# ML estimates for known or invented materials (not first-principles results)

glassy TeSiLaON (20.3 at.% Te, 11.1 at.% Si, 8.3 at.% La, 30.1 at.% O and 30.1 at.% N) was studied in ML-r²SCAN with HSE06's shift (remark: a learned potential made the glass; this method failed a lab check), where its predicted Tauc gap equals 2.84 eV.